Formula  Method  Remark  Formation energy [eV/atom]
amorphous (Hf<sub>0.61</sub>Te<sub>0.39</sub>)O<sub>2</sub>  ML-r²SCAN+rVV10  a learned potential made the glass  -2.68
amorphous Ge96Ca4 oxynitride with 42% N  ML-r²SCAN+rVV10  a learned potential made the glass  -1.09